According to ML-r2SCAN with spin–orbit coupling, Ga<sub>4</sub>(Sb<sub>2</sub>S<sub>6</sub>)<sub>3</sub> in P2<sub>1</sub>/c has a r2SCAN gap with the coupling of 1.0 eV.
According to ML-r2SCAN with spin–orbit coupling, Ag<sub>2</sub>TiSO<sub>6</sub> in R3 has a r2SCAN gap with the coupling of 1.7 eV.
According to ML-r2SCAN with spin–orbit coupling, ReAlGe in P-42m has a r2SCAN gap with the coupling of 0.3 eV.
At the ML-r2SCAN with spin–orbit coupling level, SbPoCl in P63mc shows a r2SCAN gap with the coupling of 0.2 eV.
At the ML-r2SCAN with spin–orbit coupling level, Ba<sub>6</sub>Gd<sub>2</sub>Te<sub>3</sub>O<sub>18</sub> in P-3 shows a r2SCAN gap with the coupling of 3.7 eV.
At the ML-r2SCAN with spin–orbit coupling level, LiTl<sub>2</sub>GaF<sub>6</sub> in Fm-3m shows a r2SCAN gap with the coupling of 4.5 eV.
At the ML-r2SCAN with spin–orbit coupling level, Y2ScBiAs2O12 in I-4m2 shows a r2SCAN gap with the coupling of 2.1 eV.
According to ML-r2SCAN with spin–orbit coupling, Ge<sub>28</sub>H<sub>22</sub>ClO<sub>4</sub>F in P-1 has a r2SCAN gap with the coupling of 1.4 eV.